Machine-learning estimates, not calculations

A nitrogen atom occupying a carbon site paired with an O_C substitution in C in Fd-3m was studied in ML-HSE06, where its complex binding energy, N_C(0) + O_C(-1) → N_C–O_C(-1) equals 4.43 eV.

Within ML-estimated HSE06, the nearest-neighbour pair of C on the Si sublattice and the Zn-on-C substitution in 4H-SiC (remark: shallow levels aren't counted) is found to have a transition level above valence band (+2/+1) of 0.14 eV.

Fe at an Al site paired with a vacancy on the Al site in α-Al2O3 was studied in surrogate HSE06, where its defect-pair binding energy for Fe_Al(+1) + v_Al(+2) → Fe_Al–v_Al(+3) equals -0.23 eV.

An extra F atom between lattice sites and Nb occupying one Hf site side by side in monoclinic HfO2 in P21/c was studied in ML-estimated HSE06, where its defect-pair binding energy for Nb_Hf(+1) + F_i(0) → Nb_Hf–F_i(+1) equals -0.02 eV.